These calculated values have been blurred a little, so none is exact

When a defect pair of a sulfur-on-nitrogen substitution and a carbon-on-boron substitution in c-BN is calculated with approximate HSE (remark: C_B–S_N(-2) can rearrange into a lower defect; C_B–S_N(-2) has rearranged away from the named sites; C_B–S_N can rearrange into a lower defect), the binding energy Eb (C(B)′ + S(N)• + 2 e⁻ -> (C(B)-S(N))′′, isolated defects minus complex) is 1.77 eV.
We ran approximate HSE on a defect pair of an oxygen-on-sulfur substitution and a nitrogen-on-sulfur substitution in 2H-WS2 (remark: N_S–O_S(0) has its parts in two layers) and found that its binding energy Eb (neutral pair from neutral constituents, isolated defects minus complex) is -0.01 eV.